Rough figures, taken from calculations and perturbed at random.

Entry for tungsten diffusing interstitially in CaF2 (Fm-3m, fluorite-type, q = +2) (remark: 4 of the search's elastic bands or relaxations gave no result, which could hide a lower path; r2SCAN's barrier changed by -0.58 eV from the smaller supercell to the larger, so it may not be converged in the cell's size; The program warned of excitonic_instability at the lowest form or on the highest hop, so an electronic state may not be the lowest; At the highest saddle the closed shell isn't the lowest electronic state): approximate HSE06 migration barrier for 3D diffusion = about 3.08 eV.
The E_bind (N_{O}[5+] + Y_{Hf}[-] ⇌ (N_{O}–Y_{Hf})[4+], isolated defects minus complex) obtained with approximate HSE06 for a nitrogen–yttrium defect pair (N_{O}–Y_{Hf}) in HfO4Si (I41/amd) (remark: N_O–Y_Hf(+4) may not be converged; the host may rearrange around N_O–Y_Hf(+4); N_O(+5) may not be converged; the host may rearrange around N_O(+5)) is about 1.67 eV.
Turning to gold diffusing interstitially in AsB (F-43m, zinc-blende, q = -1), the approximate r2SCAN Em in the (1 1 -1) plane amounts to about 1.64 eV.
The approximate r2SCAN+rVV10 with HSE06 band edges functional places the conduction band discontinuity ΔEc (positive if higher in the top layer) for 1L-BiTeI/1L-InSe at about -0.77 eV.
With exchange and correlation described by approximate HSE06, the E_bind (p-type limit, EF = Ev, isolated defects minus complex) for a chlorine–chlorine defect pair (Cl_{S}–Cl_{S}) in zinc-blende SZn is about -0.76 eV.
The table lists the approximate r2SCAN 3D migration energy Em (upper bound) for tin diffusing interstitially in CSi (P63mc, 4H, q = 0) (remark: r2SCAN's barrier changed by +0.55 eV from the smaller supercell to the larger, so it may not be converged in the cell's size) as about 3.08 eV.
Based on approximate PBE0, the E_bind (Li_{Ga}[0] + Ti_{Ga}[+] ⇌ (Li_{Ga}–Ti_{Ga})[+], isolated defects minus complex) for a lithium–titanium defect pair (Li_{Ga}–Ti_{Ga}) in β-Ga2O3 (C2/m) is estimated at 0.74 eV.
The approximate r2SCAN E_seg per defect for a (10-11) grain boundary in Ru with C in hole 2 is about -0.54 eV.
For reference, the approximate HSE06+SOC valence band discontinuity ΔEv (positive if higher in the first layer) for Al0.625Ga0.375P/AlP on Al0.625Ga0.375P(001) is 0.17 eV.
